Estimated by a model fitted to DFT

| formula | method | remark | work of separation W_sep [J/m2] |
|---|---|---|---|
| Rh(110) (Fm-3m)/CuS2(100) (Pa-3) junction | ML-predicted r2SCAN+rVV10 | - | 2.83 |
| K(110)–Ti-ended Ti2GaC(0001) (211 MAX type) interface | ML-predicted r2SCAN+rVV10 | this method has passed no lab check, and failed one on pairs that react | 0.89 |
| Im-3m V(100) on F-43m CuI(100) | ML-predicted r2SCAN+rVV10 | this method failed a lab check: work of separation | 1.47 |
| TaSi2(0001) (P6_422)/CsN3(110) (I4/mcm) junction | ML-predicted r2SCAN+rVV10 | this method failed a lab check: work of separation | 0.19 |